Ge(SeO<sub>3</sub>)<sub>2</sub> (Pa-3), Tl<sub>Ge</sub> by ML-DD-RSH-CAM (remark: further charges may be stable) -> transition level above valence band (0/-1) 2.3 eV
polar orthorhombic HfO<sub>2</sub> (Pca2<sub>1</sub>), Si<sub>Hf</sub> by ML-PBE0 (remark: further charges may be stable) -> transition level above valence band (0/-1) 5.2 eV
BaBi<sub>6</sub>O<sub>4</sub>(PO<sub>4</sub>)<sub>4</sub> (P-1), Rb<sub>Ba</sub> by ML-r2SCAN with HSE06 band edges (remark: further charges may be stable) -> transition level above valence band (0/-1) 0.9 eV
trirutile-type MgTa<sub>2</sub>O<sub>6</sub>, W<sub>Ta</sub> by ML-HSE (remark: further charges may be stable) -> transition level above valence band (0/-1) 3.8 eV